## hexagonal ScGa2 (P6/mmm)
ML-r2SCAN meta-GGA results
remark: without LO-TO splitting
maximum zone-center phonon frequency (no LO-TO splitting): 271 1/cm